CuGaP2Se6 (2L)
functional: ML-r2SCAN+rVV10
remark: this method failed a lab check
work of separation: 0.279 J/m²